Crystal  Space group  Functional  Estimated band gap [eV]
monoclinic MoY2O6  -  ML-r²SCAN  2.37
rhombohedral Pt3Mg2Sc2  R-3m  ML-r²SCAN  0.00